Compound  Space group  Case  Functional  Remark  Result
PdNiMgO4  P2/m, No. 10  v_{Mg}^{0}, Mg-rich  ML-r²SCAN+U  -  defect formation energy 7.9 eV
lapieite (NiCuSbS3)  -  C_{Sb}  ML-r²SCAN with HSE06 band edges  further charges may be stable  transition level above valence band (0/-1) 0.3 eV
AuGeN  C2/m, No. 12  -  ML-DFT-HSE06  -  estimated band gap 0.0 eV
USiTe  I4/mmm  -  ML-DFT-r2SCAN  -  shear modulus 46 GPa
TiB2(10-11)  P6/mmm, No. 191  -  ML-RPBE  -  adsorption energy of N by RPBE -1.3 eV
glassy GaSiTe (atomic ratio Ga:Si:Te = 44:23:33)  -  -  ML-DFT-HSE06  a learned potential made the glass  estimated gap without tail states 1.7 eV
amorphous Ta66La34 oxynitride with 43% N  -  -  ML-DFT-r2SCAN  a learned potential made the glass  static dielectric constant 24
crystalline Ga3Nb on amorphous HfSiO4 with 4.5 O/nm² between them  -  -  ML-DFT-r2SCAN  a learned potential made the glass  unrelaxed work of separation 1.4 J/m²